# Neural-network predictions for possibly hypothetical materials (not first-principles results)

## orthorhombic SbOF₃ (space group P2₁2₁2₁)
ML-r²SCAN+U and HSE06 results
largest harvesting figure: 0.83 GPa

## tetragonal MgMn₅O₈ (space group I4̄m2)
ML-r²SCAN+U and HSE06 results
largest harvesting figure: 0.16 GPa

## Hg7Br2F12 (space group P-6)
ML-r²SCAN and HSE06 results
largest harvesting figure: 0.63 GPa

## hexagonal RbCdBr₃ (space group P6₃cm)
ML-r²SCAN+U+rVV10 and HSE06 results
largest harvesting figure: 0.14 GPa

## Na3Ca3AlSb4 (space group P63mc)
ML-r²SCAN+rVV10 and r²SCAN results
largest harvesting figure: 1.36 GPa

## tetragonal HoNaTe₂ (space group P4̄2₁m)
ML-r²SCAN+rVV10 and r²SCAN results
largest harvesting figure: 0.43 GPa

## orthorhombic Ba₂MgHfSe₅ (space group Cmc2₁)
ML-r²SCAN+rVV10 and r²SCAN results
largest harvesting figure: 0.64 GPa

## ZnIn4As4S (space group R3m)
ML-r²SCAN+rVV10 and r²SCAN results
largest harvesting figure: 0.12 GPa

## monoclinic GeSi₈As₇ (space group Cm)
ML-r²SCAN results
largest harvesting figure: 0.24 GPa

## hexagonal SrZrGe₃O₉ (space group P6̄c2)
ML-r²SCAN results
largest harvesting figure: 0.11 GPa

## orthorhombic Gd₅Dy₃O₁₂ (space group I2₁2₁2₁)
ML-r²SCAN and HSE06 results
largest harvesting figure: 0.00 GPa

## BaZrGe3O9 (space group P-6c2)
ML-r²SCAN results
largest harvesting figure: 0.13 GPa

## InGa4Sb5 (space group Imm2)
ML-r²SCAN+rVV10 and r²SCAN results
largest harvesting figure: 0.27 GPa

## hexagonal Rb₃AsO₄ (space group P6₃)
ML-r²SCAN results
largest harvesting figure: 0.40 GPa

## monoclinic P₂Te₂O₉ (space group Cc)
ML-r²SCAN results
largest harvesting figure: 1.44 GPa

## Bi3LaTe6 (space group R3m)
ML-r²SCAN+rVV10 and r²SCAN results
largest harvesting figure: 0.53 GPa

## beta-BaP₂O₆
ML-r²SCAN results
largest harvesting figure: 0.27 GPa

## MgSnNP (space group I212121)
ML-r²SCAN+rVV10 and r²SCAN results
largest harvesting figure: 1.50 GPa

## orthorhombic ordered RaTe₀.₇₅S₀.₂₅ (space group Pmn2₁)
ML-r²SCAN+rVV10 and r²SCAN results
largest harvesting figure: 0.20 GPa

## K2TiCd2Si7As10 (space group R3c)
ML-r²SCAN+rVV10 and r²SCAN results
largest harvesting figure: 0.34 GPa

## tetragonal LiSnBO₄ (space group I4̄)
ML-r²SCAN results
largest harvesting figure: 7.37 GPa

## cubic H₃ScTe₄ (space group P4̄3m)
ML-r²SCAN+rVV10 and r²SCAN results
largest harvesting figure: 0.12 GPa

## orthorhombic Li₄GdSc₃TiSi₃O₁₆ (space group Ima2)
ML-r²SCAN results
largest harvesting figure: 2.44 GPa

## monoclinic NaCa(SnO₃)(OH) (space group Pc)
ML-r²SCAN results
largest harvesting figure: 1.09 GPa